Surrogate-model predictions

We ran ML-predicted r2SCAN+rVV10 on cubic FeCo (110)/cubic gallium arsenide (111)B (remark: this method failed a lab check: work of separation) and found that its interface separation energy is 2.56 J m-2.
We ran ML-predicted r2SCAN+rVV10 on trigonal platinum ditelluride (0001)/hexagonal AlTi$_4$N$_3$ (0001) and found that its interface separation energy is 2.47 J m-2.
When cubic indium monotelluride (110)/rhombohedral praseodymium aluminate (11$\bar{2}$0) is calculated with ML-predicted r2SCAN+rVV10 (remark: this method failed a lab check: work of separation), the interface separation energy is 0.82 J m-2.
We ran ML-predicted r2SCAN+rVV10 on I41/amd MoB(001) on I41/a ZrGeO4(001) (remark: this method failed a lab check: work of separation) and found that its interface separation energy is 1.22 J m-2.
When a film of sodium (110) on B-terminated scandium diboride (11$\bar{2}$1) is calculated with ML-predicted r2SCAN+rVV10 (remark: this method has passed no lab check, and failed one on pairs that react), the work of interfacial separation per unit area is 1.46 J m-2.
When cubic Na$_3$OCl (110)/cubic TmNiSb (110) is calculated with ML-predicted r2SCAN+rVV10, the interface separation energy is 1.31 J m-2.
When tetragonal MnIr (110)/tetragonal Zr$_5$Te$_4$ (100) is calculated with ML-predicted r2SCAN+rVV10, the interface separation energy is 2.31 J m-2.
We ran ML-predicted r2SCAN+rVV10 on R-3m AgInO2(11-20) on Pm-3m PbTiO3(110) and found that its interface separation energy is 1.26 J m-2.
We ran ML-predicted r2SCAN+rVV10 on a film of cobalt (0001) on TaN-terminated ditantalum nitride (10$\bar{1}$1) (remark: this method has passed no lab check, and failed one on pairs that react) and found that its work of interfacial separation per unit area is 3.18 J m-2.
When P-6m2 MoP(0001) on Fd-3m MgCu2(110) is calculated with ML-predicted r2SCAN+rVV10, the interface separation energy is 3.68 J m-2.
We ran ML-predicted r2SCAN+rVV10 on a film of calcium (001) on Co-terminated cobalt monosilicide (111) (remark: this method has passed no lab check, and failed one on pairs that react) and found that its work of interfacial separation per unit area is 2.39 J m-2.
We ran ML-predicted r2SCAN+rVV10 on tantalum nitride (11$\bar{2}$0) (P$\bar{6}$2m)/hexagonal tungsten disulfide (0001) (remark: this method failed a lab check: work of separation) and found that its interface separation energy is 0.29 J m-2.
We ran ML-predicted r2SCAN+rVV10 on Pm-3m TbZn(100) on Pm-3m SrMg(100) and found that its interface separation energy is 1.74 J m-2.
We ran ML-predicted r2SCAN+rVV10 on a film of nickel (001) on vanadium nitride (110) (remark: this method has passed no lab check, and failed one on pairs that react) and found that its work of interfacial separation per unit area is 4.34 J m-2.
When cubic sodium (110)/orthorhombic iridium monosilicide (101) is calculated with ML-predicted r2SCAN+rVV10, the interface separation energy is 1.76 J m-2.
We ran ML-predicted r2SCAN+rVV10 on cubic thallium chloride (110)/orthorhombic strontium hydride (100) and found that its interface separation energy is 0.69 J m-2.